Rough figures, taken from calculations and perturbed at random.

Based on approximate DFT-r2SCAN, the segregation energy (from the interior of Si0.5Ge0.5) for substitutional Mg on Ge or Si sites at the Si$_{0.5}$Ge$_{0.5}$/Ge(001) interface (incorporated dose: 1.55x10^14 at/cm2) (remark: the alloy is an ordered stand-in) is estimated at -0.36 eV.
Q: What is the approximate DFT-r2SCAN segregation energy (from the interior of Si0.75Ge0.25) for substitutional Tl on Ge or Si sites at the Si/Si$_{0.75}$Ge$_{0.25}$(001) heterointerface (incorporated dose: 0.83x10^14 at/cm2) (remark: the alloy is an ordered stand-in)? A: 0.0 eV.
Applied to crystalline PtV on an a-Al$_{2}$O$_{3}$ substrate (remark: a learned potential made the glass), approximate DFT-r2SCAN gives the unrelaxed work of separation as 3.34 J/m².
The approximate DFT-HSE06 functional places the binding energy (positive if they attract) (between neutral defects) for a defect pair of a substitutional tin dopant and a substitutional phosphorus dopant (SnC–PC) in C (Fd-3m) at about -1.8 eV.
Q: What is the approximate DFT-r2SCAN metastable transition level above valence band (-1/-2) for a defect pair of a sulfur-for-nitrogen substitution and a carbon-for-boron substitution (SN–CB) in BN (F-43m) (remark: C_B–S_N(-2) can rearrange into a lower defect; C_B–S_N(-2) has rearranged away from the named sites; C_B–S_N can rearrange into a lower defect)? A: about 4.6 eV.
At the approximate DFT-HSE06 level, the binding energy (positive if they attract) (between neutral defects) for a defect pair of a vacant oxygen site and a hafnium-for-lanthanum substitution (VO–HfLa) in hexagonal La$_{2}$O$_{3}$ (remark: a level of Hf_La(0) may be missing) is about -0.18 eV.
Within approximate DFT-HSE06, the binding energy (positive if they attract) (between neutral defects) for a defect pair of an indium-for-zinc substitution and a gallium-for-zinc substitution (InZn–GaZn) in wurtzite ZnO comes to -1.23 eV.
